trigonal Li2CeN2(0001) with a cubic YSb(100) overlayer; ML-r2SCAN+rVV10 (remark: this method failed a lab check); work of separation (WoS): 0.71 J/m^2
Pm-3m NbIr3(111) on P42/mnm TaO2(110), fit 2; ML-r2SCAN+rVV10 (remark: this method failed a lab check); work of separation (WoS): 2.63 J/m^2